Properties predicted by machine learning for materials that may not exist (not first-principles results)

crystal & symmetry & case & theory & remark & result \\
\hline
B4H11Cl2N & Pnma & - & ML-r2SCAN+rVV10 & - & effective mass of holes in the c direction 6.8 mₑ \\
ZrAuIn & F$\bar{4}$3m & hydrogen interstitial (H$_{i}$), in the growth that favours it most & ML-r2SCAN with HSE06 band edges & further charges may be stable & E$_f$(q = 0, E$_F$ = E$_{VBM}$) 1.53 eV \\
Sr$_7$Al$_{35}$RuPt$_{15}$ & I4/mmm & - & ML-r²SCAN & - & imaginary part of the interband dielectric function at 1.25 eV 22.0 \\
La$_4$Au$_3$In & Pmm2 & - & ML-r²SCAN & - & density ρ 9.1 g cm⁻³ \\
Sc$_3$RhAg & Cmcm & - & ML-r²SCAN & - & density of electronic states at ε$_F$ 0.669 per eV per atom \\
CaScAu$_2$Ga$_2$ & Imm2 & - & ML-r²SCAN & - & elastic modulus 106 GPa \\
Hf$_9$Fe$_{24}$Co$_{16}$Si$_5$Po$_6$ & R3m & - & ML-r²SCAN & - & density of electronic states at ε$_F$ 0.452 per eV per atom \\
Mn$_3$P & Immm & - & ML-r²SCAN & - & mean ε2 over 800–2500 nm (interband only, no Drude term) 32.7 \\